Surrogate-model predictions

estimated HSE06 hybrid DFT gives a complex of Se incorporated on the As sublattice and Sn incorporated on the Ga sublattice in zinc-blende GaAs a pairing energy (Se(As)^{•} + Sn(Ga)^{•} ⇌ (Se(As)–Sn(Ga))^{••}, > 0 is attractive) of -0.48 eV.
estimated HSE06 hybrid DFT gives a complex of K incorporated on the Ga sublattice and an O vacancy in InGaZnO4 (P2/m) (modeled as an ordered alloy) a pairing energy (neutral defects, > 0 is attractive) of 5.27 eV.
ML-HSE06 hybrid DFT predicts that a complex of Nb incorporated on the Si sublattice and Sr incorporated on the Si sublattice in quartz (SiO2) (P3221) has a pairing energy (Nb(Si)^{•} + Sr(Si)^{•} ⇌ (Nb(Si)–Sr(Si))^{••}, > 0 is attractive) of 0.43 eV.
ML-HSE06 hybrid DFT gives a complex of As incorporated on the N sublattice and Y incorporated on the Ga sublattice in hexagonal GaN a pairing energy (E_F at the VBM, > 0 is attractive) of 0.01 eV.